The (015) surface of CuTa2O6 in Pmmm (from the bulk band edges) was studied in ML-DFT-r2SCAN, where its IP equals 6.97 eV.

Within ML-r2SCAN+rVV10, the Ca$_{16}$H$_{12}$MnO$_{12}$(011) surface in P-1, no. 2 (from the bulk band edges) is found to have an IP of 3.89 eV.

GaSb(110) covered by TaC was studied in ML-DFT-r2SCAN, where its interfacial energy σ equals 1.43 J m⁻².

Within ML-DFT-PBEsol, the (001) facet of cobalt digermanide (CoGe$_2$) in I4/mmm, no. 139 is found to have a γ$_{surf}$ of 1.12 J m⁻².

amorphous Ni20Fe36Ta25P19 was studied in ML-DFT-r2SCAN (remark: a learned potential made the glass; the modulus is about 15% above a fully relaxed glass's), where its modulus of elasticity in tension equals 158 GPa.

the BaF$_4$(110) surface in C2/c, no. 15 (from the bulk band edges) was studied in ML-DFT-HSE06, where its IP equals 9.08 eV.

Ra$_2$VO$_3$(AsO$_4$) in Cm, no. 8 was studied in ML-DFT-r2SCAN, where its electron effective mass m* equals 6.7 mₑ.

Within ML-r2SCAN+rVV10 with HSE06 band edges, Cu$_3$Au(111) deposited on pseudobrookite-type Ta$_3$N$_5$(110) is found to have an E$_c$ − E$_F$ at the interface of 0.40 eV.

InBi$_2$ in Pa-3, no. 205 was studied in ML-r2SCAN+rVV10, quasi-harmonic to first order, where its r2SCAN-calculated average linear thermal expansivity at room temperature equals 16.0 10⁻⁶/K.

Within ML-r2SCAN with HSE06's shift, a-ZnO-In$_2$O$_3$-B$_2$O$_3$ (22.3 mol% In$_2$O$_3$ and 21.6 mol% B$_2$O$_3$, balance ZnO) (remark: a learned potential made the glass; this method failed a lab check) is found to have a predicted Tauc gap of 2.92 eV.

Within ML-r2SCAN with HSE06 band edges, Ca on Y's site in Y2(CN2)3 in R-3c (remark: further charges may be stable) is found to have a (0/-) level relative to the valence band maximum of 1.18 eV.

Within ML-DFT-r2SCAN, a-As$_6$In$_{45}$Se$_{35}$Te$_{14}$ (remark: a learned potential made the glass) is found to have a zero-frequency dielectric constant of 21.5.

Within ML-DFT-r2SCAN, La5YNi3 in Cm is found to have a predicted electronic band gap of 0.00 eV.

Sc/La site exchange in La$_3$ScSb$_2$ in Ibam, no. 72 (charge: 0) was studied in ML-r2SCAN+rVV10, where its defect formation energy E$_{form}$ of a closely spaced antisite pair equals 0.32 eV.

amorphous W69In31 oxide was studied in ML-r2SCAN+rVV10 (remark: a learned potential made the glass), where its material density equals 5.94 g/cc.

Within ML-r2SCAN+rVV10, NbTe$_3$Br in C2/c, no. 15 is found to have an effective mass of holes of 1.59 mₑ.

a-SiO$_2$-SrO-TiO$_2$ (28 mol% SrO and 9 mol% TiO$_2$, balance SiO$_2$) was studied in an ML model of a learned potential, where its mass density ρ$_m$ equals 3.02 g/cc.

a Ga$_{0.5}$In$_{0.5}$P/In$_{0.25}$Al$_{0.5625}$Ga$_{0.1875}$P heterostructure on a (001) InP substrate was studied in ML-HSE06+SOC (remark: this method failed a lab check), where its conduction-band offset (In$_{0.25}$Al$_{0.5625}$Ga$_{0.1875}$P minus In$_{0.5}$Ga$_{0.5}$P) equals 0.01 eV.

Within ML-r2SCAN+rVV10, Zr$_3$ZnS in P3m1, no. 156 is found to have a shear modulus of 56 GPa.

Within ML-DFT-r2SCAN, the Nb$_5$ZnHf$_2$(011) surface in Immm, no. 71 is found to have an electron work function of 3.86 eV.

Within an ML model of a dielectric-dependent hybrid+SOC, a β-Ga$_{1.25}$Al$_{0.75}$O$_3$/β-AlGa$_{0.5}$In$_{0.5}$O$_3$ heterostructure on a (−201) β-In$_{0.25}$Ga$_{1.75}$O$_3$ substrate (remark: this method failed a lab check) is found to have a valence-band offset (β-Al$_{0.75}$Ga$_{1.25}$O$_3$ minus β-AlIn$_{0.5}$Ga$_{0.5}$O$_3$) of -0.21 eV.

Within ML-HSE06+SOC, an AlP$_{0.8125}$As$_{0.1875}$/Al$_{0.0625}$In$_{0.9375}$As heterostructure on a (001) GaAs substrate (remark: this method failed a lab check) is found to have a valence-band offset (AlAs$_{0.1875}$P$_{0.8125}$ minus In$_{0.9375}$Al$_{0.0625}$As) of -1.07 eV.

Within ML-r2SCAN+rVV10, Ru(0001) deposited on scheelite-type CaMoO$_4$(112) (remark: this method failed a lab check) is found to have a work of separation (WoS) of 1.07 J m⁻².

Within ML-DFT-r2SCAN, Ti$_6$Re$_5$Au in Immm, no. 71 is found to have a bulk modulus of 228 GPa.